# Estimates from a network trained on simulations for materials that may not exist

R-3m KPrS2(10-14) on I-42d AgGaS2(101) by ML-r²SCAN+rVV10 with HSE06 band edges (remark: 4f levels left out) → valence band offset E_v(KPrS2) − E_v(AgGaS2) -0.40 eV
ZnWO4(110)/OsSb2(010) heterointerface by ML-r²SCAN+rVV10 with HSE06 band edges → valence band offset E_v(ZnWO4) − E_v(OsSb2) -2.96 eV